Output of a DFT surrogate for known or invented materials (not calculations):

When a film of Ni(001) on SnO2(101) (rutile type) is calculated with ML-r2SCAN+rVV10 with HSE06 band edges, the electron barrier is 0.01 eV.